Estimates, from a fitted model

# ML-estimated thermal conductivity λ [W/(m K)]; ML-estimated incompressibility [gigapascals]; ML-estimated formation enthalpy [eV/atom]; ML-estimated Debye temperature [K]; ML-estimated coefficient of linear thermal expansion [10⁻⁶/K]
CuAg₅S₃ = 0.30, 59, -0.15, 170, 15.5
Li₀.₇Rb₀.₃O₁.₈₇ = 1.6, 28.1, -1.01, 310, 31.7
MoS₂O₈ = 2.5, 17.6, -1.50, 260, 24.1
Cs7In3S8 = 0.66, 19.1, -1.27, 150, 24.2
AgNi₃P₄H₈NO₁₆ = 1.7, 64, -1.62, 440, 13.3
Cs₃VSe₄ = 0.61, 15.3, -1.22, 120, 29.1
Bi₄Cu₁₂S₁₃ = 0.54, 43.5, -0.32, 190, 13.6
Br7K2OsRb = 0.55, 12.5, -1.27, 120, 35.0
Nb₂.₈Ta₁.₂N₄.₆O₀.₄₈ = 13, 297, -1.32, 520, 6.3
Na₂Pd₃S₄ = 2.8, 50, -0.70, 240, 20.2
ScYSe₃ = 1.6, 62, -2.02, 260, 12.5
Ba3GaSb3 = 0.9, 30.6, -1.03, 180, 15.8
K₂CoO₂ = 2.1, 36.9, -1.44, 270, 23.3
Ca3Sn2N4 = 6.6, 95, -0.77, 430, 11.2
HoAsS₂O = 2.0, 64, -1.78, 270, 13.1
Re₃S₄Cl = 2.3, 26.1, -0.65, 190, 17.4